Rough figures, taken from calculations and perturbed at random

| formula | symmetry | system | theory | remark | association energy (isolated defects minus complex) for Hf<sub>Zr</sub><sup>×</sup> + V<sub>Zr</sub><sup>×</sup> ⇌ (Hf<sub>Zr</sub>-V<sub>Zr</sub>)<sup>×</sup> [eV] |
|---|---|---|---|---|---|
| monoclinic ZrO2 | P21/c | Hf on Zr's site next to a vacancy of Zr | approximate HSE06 hybrid DFT | the host may rearrange around Hf_Zr–v_Zr(0); Hf_Zr–v_Zr can rearrange into a lower defect; the host may rearrange around v_Zr(0); v_Zr can rearrange into a lower defect | 0.08 |